Estimates for ideal, clean interfaces

P6/mmm YB2(11-20) on Fd-3m LaPt2(110) was studied in ML-estimated r²SCAN+rVV10, where its interface separation energy equals 3.03 J/m^2.
Within ML-estimated r²SCAN+rVV10, Cmcm Y₃Ge₄(001) on P6̄m2 WN(101̄0) is found to have an interface separation energy of 1.84 J/m^2.